According to ML-r²SCAN+rVV10, Ag2Nb2S5 in Pmm2 has a shear modulus of 19.6 GPa.
At the ML-r2SCAN level, hexagonal Co4IrGeC2 in P-6m2, #187 shows a shear modulus of 95 GPa.